In place of calculations or measurements, all entries below give a machine-learned model's estimate of what the named method would yield. Some random noise has been added.

Density functional theory with ML-HSE puts the interstitial detachment energy (cost of moving the added interstitial far from the cluster, all species neutral) for the N interstitial trapped by the Se3V complex in diamond-cubic Ge (Fd-3m) at about 1.6 eV.
The neutral-interstitial binding energy obtained with ML-HSE for the W interstitial added to a vacant site bordered by two Se in substitutional positions in silicon-I is 2.2 eV.
Within the ML-HSE approximation, the neutral-interstitial binding energy for the H interstitial bound to a single N2V defect in diamond-cubic germanium (#227) takes the value 2.9 eV.
Checked the ML-HSE total binding energy for a vacancy whose nearest neighbours include two In and two As in Si (remark: all defects neutral) and got 6.4 eV.
If you need the pair binding energy for neutral pair from neutral constituents (energy released on pairing) for the complex formed by interstitial hydrogen and a lanthanum-for-germanium substitution (H(i)–La(Ge)) in zinc blende Si0.5Ge0.5 (F-43m, cubic, ordered alloy), ML-HSE gives 2.4 eV.
At the ML-HSE level, the trap binding energy (last interstitial only, all species neutral, positive if trapped) for interstitial O held at a vacant site bordered by one C in substitutional positions in α-Ge is 1.67 eV.
Turning to Sn on a lattice site adjacent to a Ta interstitial defect (Sn_Si–Ta_i) in diamond cubic Si, the ML-HSE binding energy for neutral defects (positive means attraction) amounts to about 0.3 eV.
